Surrogate-model predictions

Crystal, Symmetry, System, Method, Remark, Result
HfSiO4, I41/amd, silver at a silicon site paired with a Sn_Si substitution, ML-HSE06, shallow levels aren't counted, -1/-2 thermodynamic level below the CBM 4.99 eV
4H-SiC, -, Sc on C's site next to interstitial Si, estimated HSE06, shallow levels aren't counted, depth of the +2/+1 level below the CBM 2.08 eV
quartz-type GeO2, -, P on O's site next to S on O's site, ML-estimated HSE06, shallow levels aren't counted, +4/+3 level below the conduction band minimum 5.22 eV
anatase TiO2, -, C occupying one O site in the first coordination shell of Fe at a site normally held by Ti, ML-estimated HSE06, shallow levels aren't counted, E_C − ε(+4/+3) 1.12 eV
diamond cubic Si, Fd-3m, Sb_Si-Cr_i complex, estimated HSE06, shallow levels aren't counted, transition level below conduction band (+2/+1) 0.44 eV
beta-Ga2O3, C2/m, N_O-Cu_i complex, surrogate HSE06, shallow levels aren't counted, ε(+1/0) measured down from the conduction band edge 1.87 eV
zinc-blende SiGe, -, "P on Si's site next to Si on Ge's site, an ordered alloy", surrogate HSE06, shallow levels aren't counted, transition level below conduction band (0/-1) 0.02 eV
wurtzite ZnO, -, complex of the Ni interstitial and C at an interstitial site at nearest-neighbour separation, ML-predicted HSE06, shallow levels aren't counted, distance of the +3/+2 level below the conduction band 2.35 eV
HfZrO4, Pc, "Cd in place of one Hf atom next to a H atom at an interstitial site, an ordered alloy", estimated HSE06, shallow levels aren't counted, +1/0 level below the conduction band minimum 4.72 eV
wurtzite AlN, -, vacancy left by a missing Al atom immediately neighbouring one Li atom in place of a host Al atom, ML-predicted HSE06, shallow levels aren't counted, CBM-referenced depth of ε(-2/-3) 2.7 eV
CuAu-type InGaAs2, -, "lanthanum replacing a gallium atom beside substitutional calcium on the indium sublattice, an ordered alloy", ML-HSE06, shallow levels aren't counted, depth of the 0/-1 level below the CBM 0.52 eV
C-type Y2O3, -, Hf_Y substitution next to La replacing an Y atom, ML-estimated HSE06, shallow levels aren't counted, CBM-referenced depth of ε(+1/0) 0.54 eV
monoclinic HfO2, P21/c, nearest-neighbor pair of interstitial oxygen and lanthanum on the hafnium site, surrogate HSE06, shallow levels aren't counted, ε(+2/+1) measured down from the conduction band edge 5.24 eV
zinc-blende GaAs, -, N interstitial beside Sr replacing a Ga atom, surrogate HSE06, shallow levels aren't counted, CBM-referenced depth of ε(-1/-2) 0.23 eV
rutile SnO2, P42/mnm, single C atom replacing O in the first coordination shell of Ga substituting for Sn, ML-predicted HSE06, shallow levels aren't counted, charge transition level (+3/+1) below the conduction band minimum 0.79 eV
monoclinic ZrO2, P21/c, "Sr on Zr's site next to interstitial vanadium (V, which isn't a vacancy)", ML-estimated HSE06, shallow levels aren't counted, (−1/−2) defect level below the bottom of the conduction band 0.78 eV
2H-WSe2, P63/mmc, complex of Ge on the W site and a Fe atom at an interstitial site, estimated HSE06, shallow levels aren't counted, +1/0 thermodynamic level below the CBM 1.36 eV
InGaZnO4, P2/m, "complex of a Li atom occupying a Ga site and a Sn_Ga substitution, an ordered alloy", estimated HSE06, shallow levels aren't counted, E_C − ε(+1/0) 2.57 eV
wurtzite GaN, -, Zr occupying one Ga site next to H at an interstitial site, ML-predicted HSE06, shallow levels aren't counted, ε(+2/0) measured down from the conduction band edge 1.1 eV